At the ML-r²SCAN level, the (11-1) surface of DyGaO3 (dysprosium orthogallate) (C2/c, no. 15) (remark: 4f levels left out) shows a predicted gap at face of 3.62 eV.
At the ML-r²SCAN level, a FrNbB2O6(010) slab (Pmn21, no. 31) shows a predicted gap at face of 3.69 eV.
According to ML-r²SCAN, a SrPO3H(011) slab (P21/c, no. 14) has a predicted gap at face of 5.39 eV.
According to ML-r2SCAN+rVV10, a CsBiMgSe3(001) slab (Cmcm, no. 63) has a predicted gap at face of 1.50 eV.
At the ML-r2SCAN+rVV10 level, the (100) surface of Mg2Cd2ZnSe5 (I-4m2) shows a predicted gap at face of 1.87 eV.
According to ML-r²SCAN, a BaRh2(110) slab (I4/mmm, no. 139) has a predicted gap at face of 0.49 eV.
According to ML-r²SCAN, a KPa(PO4)2(0001) slab (P-3, no. 147) has a predicted gap at face of 3.03 eV.
According to ML-r2SCAN+rVV10, the (100) surface of TlAgScCl5 (C2/c) has a predicted gap at face of 3.06 eV.
According to ML-r2SCAN+rVV10, the (100) surface of MgSe (magnesium selenide) (F-43m, no. 216) has a predicted gap at face of 2.81 eV.
At the ML-r2SCAN+rVV10 level, the (11-20) surface of Mg4CdHg3S8 (P-3c1) shows a predicted gap at face of 1.40 eV.
At the ML-r²SCAN level, a Pb4Zr3GeO12(010) slab (Cm, no. 8) shows a predicted gap at face of 3.16 eV.
At the ML-r²SCAN level, a CaMnSbF(100) slab (P4/nmm, no. 129) shows a predicted gap at face of 0.41 eV.
According to ML-r²SCAN, an Al8Ti3N12(11-1) slab (Cm, no. 8) has a predicted gap at face of 1.73 eV.
According to ML-r²SCAN, a CaSr2O3(010) slab (Immm, no. 71) has a predicted gap at face of 2.96 eV.
At the ML-r2SCAN+U level, an Y2NiO4(110) slab (I4/mmm, no. 139) shows a predicted gap at face of 1.73 eV.
At the ML-r²SCAN level, the (152) surface of Cs2Al2In2O7 (Imm2) shows a predicted gap at face of 1.63 eV.
According to ML-r2SCAN+rVV10, the (31-2) surface of SbS2 (C2/m) has a predicted gap at face of 1.28 eV.
According to ML-r2SCAN+U, the (112) surface of CdTiF4 (I4/mcm) has a predicted gap at face of 1.22 eV.
At the ML-r2SCAN+rVV10 level, a Ba2BiInSe5(010) slab (Cmc21, no. 36) shows a predicted gap at face of 1.03 eV.
At the ML-r2SCAN+rVV10 level, the (001) surface of KLiAl10Te16 (P-42m) shows a predicted gap at face of 1.43 eV.
At the ML-r²SCAN level, a ZnAl2SnO6(001) slab (P21, no. 4) shows a predicted gap at face of 2.62 eV.
According to ML-r2SCAN+rVV10, an Ag2HgSiS4(102) slab (I-42m, no. 121) has a predicted gap at face of 0.78 eV.
At the ML-r²SCAN level, the (0001) surface of Sr3MgNb2O9 (strontium magnesium niobate) (P-3m1, no. 164) shows a predicted gap at face of 2.93 eV.
According to ML-r²SCAN, an Y15Te3Mo2O15(110) slab (Pmn21, no. 31) has a predicted gap at face of 0.21 eV.